Compound	Symmetry	System	Method	me* [m₀]
K6Na6Ca3Cu3N20O42	P2_1/c	-	ML-r²SCAN	20.7
C6H4CuN5	P-1	-	ML-r2SCAN+rVV10	6.4
Li2NiW2O8	P-1	-	ML-r²SCAN	5.3
Sr2CaPd3O6	Fmmm	-	ML-r²SCAN	2.21
Li2AlRhO4	P6_3/mmc	-	ML-r²SCAN	1.96
CsNbO3	R3m	-	ML-r²SCAN	1.50
MgCd2Si3Sb3P3	I212121	-	ML-r2SCAN+rVV10	0.29
EuPtNbO6	P-31c	-	ML-r²SCAN	19.3
CsLiAgBr5	C2/c	-	ML-r2SCAN+rVV10	0.98
C16H14	I-43d	-	ML-r2SCAN+rVV10	3.0
Bi4PtO7	C2/m	-	ML-r²SCAN	0.48
Mg4Si4As3P2N3	C2/c	-	ML-HSE06 with spin-orbit coupling where it matters, over all directions	0.43
MgZrH2F8	P-1	-	ML-r2SCAN+rVV10	16.4
CeOTe	P4/nmm	-	ML-r²SCAN	11.7
In3FeN4	I-42m	-	ML-r2SCAN, without spin-orbit coupling, over all directions	0.114
BaZrAl4SbAs5	I-42d	-	ML-r2SCAN+rVV10	0.58
LiCuMg2Te3	Cmcm	-	ML-r²SCAN	0.37
Tm2Mo3O10(SeO3)2·H2O	P21/m	-	ML-r²SCAN	4.6
Y3Mg2CrS8	P-1	carriers: electrons	ML-HSE06 with spin-orbit coupling where it matters, over all directions	1.21
SrCaTaAsO6	C2/c	-	ML-r²SCAN	1.18
CsYNiI6	P312	-	ML-r2SCAN+rVV10	13.4
RaSi2O4·H2O	C2/m	-	ML-r²SCAN	0.54
NaBiCd2F8	I4/mmm	-	ML-r²SCAN	0.79
KInAl2Cl8	R-3	-	ML-r2SCAN+rVV10	0.79